ML-r2SCAN with HSE06's shift gives amorphous Cu44Zr40Ge16 oxide (remark: a learned potential made the glass; this method failed a lab check) a predicted optical band gap (Tauc) of 4.19 eV.

ML-r2SCAN with HSE06's shift gives amorphous Ta<sub>2</sub>O<sub>5</sub>-WO<sub>3</sub>-HfO<sub>2</sub> (molar ratio 41.8:38.3:19.9) (remark: a learned potential made the glass; this method failed a lab check) a predicted optical band gap (Tauc) of 4.24 eV.

ML-r2SCAN with HSE06's shift gives amorphous W42La32Ni13Ta13 oxide (remark: a learned potential made the glass; this method failed a lab check) a predicted optical band gap (Tauc) of 4.35 eV.

ML-r2SCAN with HSE06's shift predicts that amorphous B53Si47 oxynitride with 54% N (remark: a learned potential made the glass; this method failed a lab check) has a predicted optical band gap (Tauc) of 4.81 eV.

ML-r2SCAN with HSE06's shift gives amorphous Si57In30Mg13 oxide (remark: a learned potential made the glass; this method failed a lab check) a predicted optical band gap (Tauc) of 4.15 eV.

ML-r2SCAN with HSE06's shift gives amorphous As17Ge29P9Si45 (remark: a learned potential made the glass; this method failed a lab check) a predicted optical band gap (Tauc) of 0.99 eV.

ML-r2SCAN with HSE06's shift gives amorphous Bi<sub>2</sub>O<sub>3</sub>-Y<sub>2</sub>O<sub>3</sub>-TiO<sub>2</sub>-Al<sub>2</sub>O<sub>3</sub> (molar ratio 33:32.2:26.1:8.7) (remark: a learned potential made the glass; this method failed a lab check) a predicted optical band gap (Tauc) of 3.63 eV.

ML-r2SCAN with HSE06's shift gives amorphous Se<sub>38</sub>Te<sub>38</sub>Ge<sub>24</sub> (remark: a learned potential made the glass; this method failed a lab check) a predicted optical band gap (Tauc) of 0.99 eV.

ML-r2SCAN with HSE06's shift predicts that amorphous Zn10S90 (remark: a learned potential made the glass; this method failed a lab check) has a predicted optical band gap (Tauc) of 2.27 eV.

ML-r2SCAN with HSE06's shift gives amorphous HfO<sub>2</sub>-SnO<sub>2</sub> (41 mol% SnO<sub>2</sub>, balance HfO<sub>2</sub>) (remark: a learned potential made the glass; this method failed a lab check) a predicted optical band gap (Tauc) of 3.90 eV.

ML-r2SCAN with HSE06's shift gives amorphous Se<sub>73</sub>S<sub>23</sub>Si<sub>4</sub> (remark: a learned potential made the glass; this method failed a lab check) a predicted optical band gap (Tauc) of 1.62 eV.

ML-r2SCAN with HSE06's shift predicts that amorphous Ta<sub>2</sub>O<sub>5</sub>-HfO<sub>2</sub>-B<sub>2</sub>O<sub>3</sub> (molar ratio 48.8:42.5:8.7) (remark: a learned potential made the glass; this method failed a lab check) has a predicted optical band gap (Tauc) of 4.79 eV.

ML-r2SCAN with HSE06's shift gives amorphous B<sub>2</sub>O<sub>3</sub>-SiO<sub>2</sub> (molar ratio 46:54) (remark: a learned potential made the glass; this method failed a lab check) a predicted optical band gap (Tauc) of 8.16 eV.

ML-r2SCAN with HSE06's shift gives amorphous La77Co23 oxynitride with 17% N (remark: a learned potential made the glass; this method failed a lab check) a predicted optical band gap (Tauc) of 3.29 eV.

ML-r2SCAN with HSE06's shift predicts that amorphous Si72Y15Mg7Ge6 oxide (remark: a learned potential made the glass; this method failed a lab check) has a predicted optical band gap (Tauc) of 6.32 eV.

ML-r2SCAN with HSE06's shift predicts that amorphous Se<sub>67</sub>S<sub>23</sub>In<sub>10</sub> (remark: a learned potential made the glass; this method failed a lab check) has a predicted optical band gap (Tauc) of 1.42 eV.

ML-r2SCAN with HSE06's shift gives amorphous Se<sub>59</sub>Sb<sub>30</sub>As<sub>11</sub> (remark: a learned potential made the glass; this method failed a lab check) a predicted optical band gap (Tauc) of 1.38 eV.

ML-r2SCAN with HSE06's shift gives amorphous Mo96Si4 oxynitride with 50% N (remark: a learned potential made the glass; this method failed a lab check) a predicted optical band gap (Tauc) of 2.84 eV.

ML-r2SCAN with HSE06's shift gives amorphous Bi<sub>2</sub>O<sub>3</sub>-doped Ga<sub>2</sub>O<sub>3</sub> (21 mol% Bi<sub>2</sub>O<sub>3</sub>) (remark: a learned potential made the glass; this method failed a lab check) a predicted optical band gap (Tauc) of 3.74 eV.

ML-r2SCAN with HSE06's shift predicts that amorphous Ta<sub>2</sub>O<sub>5</sub>-ZrO<sub>2</sub> (molar ratio 56.2:43.8) (remark: a learned potential made the glass; this method failed a lab check) has a predicted optical band gap (Tauc) of 4.72 eV.

ML-r2SCAN with HSE06's shift predicts that amorphous Y<sub>2</sub>O<sub>3</sub>-doped Al<sub>2</sub>O<sub>3</sub> (16 mol% Y<sub>2</sub>O<sub>3</sub>) (remark: a learned potential made the glass; this method failed a lab check) has a predicted optical band gap (Tauc) of 5.81 eV.

ML-r2SCAN with HSE06's shift gives amorphous Ta80Al13Ti7 oxide (remark: a learned potential made the glass; this method failed a lab check) a predicted optical band gap (Tauc) of 4.60 eV.

ML-r2SCAN with HSE06's shift gives amorphous Zr<sub>0.87</sub>Hf<sub>0.13</sub>O<sub>1.43</sub>N<sub>0.38</sub> (remark: a learned potential made the glass; this method failed a lab check) a predicted optical band gap (Tauc) of 3.61 eV.

ML-r2SCAN with HSE06's shift predicts that amorphous SiO<sub>2</sub>-TeO<sub>2</sub>-La<sub>2</sub>O<sub>3</sub> (molar ratio 50.3:40.4:9.3) (remark: a learned potential made the glass; this method failed a lab check) has a predicted optical band gap (Tauc) of 4.12 eV.